# ML estimates for real and hypothetical materials

[ML-r2SCAN with HSE06 band edges] RhTe₂/InGaAs₂(001) interface (remark: this method failed a lab check): electron barrier = 0.08 eV
[ML-r2SCAN meta-GGA] La5Ru2Bi in I4/mcm: mean linear thermal expansion at 300 K = 14.2 ppm/K
[ML-HSE06 hybrid DFT] BiSbTe3 in P2/m, Ge on Sb's site (remark: further charges may be stable): transition level above valence band (0/-1) = 0.00 eV
[ML-HSE06 hybrid DFT] RbCO₂F in No. 11: predicted band gap = 7.01 eV
[ML-HSE06 on a learned potential's paths] SrSi₂PNO₂ in No. 60, vacancy-mediated strontium self-diffusion, ion charge: 2, path: the easiest: migration barrier = 1.25 eV
[ML-r2SCAN+rVV10 with HSE06 band edges] I-43d Y2C3(100) on F-43m BN(100) (remark: this method failed a lab check): electron barrier = 3.12 eV
[ML-r2SCAN meta-GGA] Y₄CoPd₄Pb₄(110) slab in No. 111: surface energy = 1.11 J/m2
[ML-HSE06 with spin–orbit coupling] Hg₀.₀₆₂₅Zn₀.₉₃₇₅S₀.₃₇₅Te₀.₆₂₅/MgS₁₋ₓSeₓ (x = 0.875) heterojunction on a (001) InP substrate (remark: this method failed a lab check): electron barrier from the first layer into the second = 0.33 eV
[ML-r2SCAN+rVV10] orthorhombic Ba₅Sb₄(001) covered by trigonal Se(101̄0), fit 2 (remark: this method failed a lab check): work of separation = 1.02 J/m²
[ML-r2SCAN+U and HSE06] Dy₂Hf₂O₇ in No. 227: static dielectric constant = 33.9
[ML-r2SCAN+rVV10] single-layer PbI₂/Cu(110): unrelaxed work of separation = 0.52 J/m²
[ML-r2SCAN+rVV10] Rb₂NbOBr₅ in No. 107: hole mass = 1.55 m_e
[ML-r2SCAN with hybrid band edges] amorphous Ta0.9Al0.1O2.4 on monolayer WS2 (remark: a learned potential made the glass; this method failed a lab check): electron barrier = 0.70 eV
[ML-r2SCAN meta-GGA] Na₂IF₇ in No. 15: mean electron effective mass = 6.0 m_e
[ML-r2SCAN meta-GGA] Ca₈RhPtPd₂(100) slab in No. 10: surface energy = 0.61 J/m2
[ML-r2SCAN meta-GGA] TiIr4Zn2Ca in P4/mmm: bulk modulus = 188 GPa
[an ML model of the study of adsorption in HSE06 (starting from r2SCAN's structures)] dizirconium carbide(001) slab in No. 141: adsorption energy of CO by HSE06 = -3.87 eV
[ML-r2SCAN+rVV10] single-layer WSe₂/Zn(101̄0): unrelaxed work of separation = 0.40 J/m²
[ML-r2SCAN+rVV10 and HSE06] CuBa(OH)₃Br in No. 11: static dielectric constant = 8.7
[ML-HSE06 on a learned potential's paths] BInO₃ in No. 62, vacancy-mediated oxygen self-diffusion, ion charge: -2, path: the easiest: migration barrier = 0.95 eV
[ML-r2SCAN meta-GGA] SrCa₅Ga₃ in No. 139: formation energy = -0.35 eV/atom
[ML-r2SCAN on a learned potential's paths] Ni2Ge in Pnma, Ni migration by the vacancy mechanism, path: the easiest: migration barrier = 0.91 eV
[ML-r2SCAN meta-GGA] Ti₇SiO₁₆ in No. 71, temperature: 300: mean lattice thermal conductivity with one isotope of each element at 300 K by the Boltzmann equation in r2SCAN = 4.6 W/(m K)
[ML-r2SCAN meta-GGA] (P₂H₄)(H₂Se)₆(P₄Se₄)₄ in No. 2: electronic permittivity by r2SCAN = 5.01
[ML-r2SCAN+rVV10 with HSE06 band edges] ZnTe in P63mc, Li on Zn's site, in the growth that favours it most (remark: further charges may be stable): formation energy with Fermi level in mid gap = -0.30 eV
[ML-r2SCAN+rVV10] amorphous 43.2La₂O₃–16.8Al₂O₃–30.4PbO–9.6SiO₂ (mol%) (remark: a learned potential made the glass): formation energy = -3.17 eV/atom
[ML-r2SCAN+U] LuBi₇W₂Te₂O₂₄ in No. 1: shear modulus = 56 GPa
[ML-r2SCAN+rVV10 with HSE06 band edges] delafossite PtCoO₂(112̄0) on top of rhombohedral RbDyS₂(101̄4) (remark: this method failed a lab check; 4f levels left out): electron barrier = 1.51 eV
[ML-r2SCAN+rVV10] Cu3Ga3Ag in Imm2: bulk modulus = 115 GPa
[ML-r2SCAN+rVV10] ZnBeTe₂ in No. 115: mean electron effective mass = 0.37 m_e
[ML-r2SCAN+rVV10] CuAl2-type Ta₂Si(112) covered by Tl(0001) (remark: this method failed a lab check): work of separation = 1.79 J/m²
[ML-r2SCAN meta-GGA] EuScGe₂O₇(911̄) slab in No. 5: ionization energy = 6.69 eV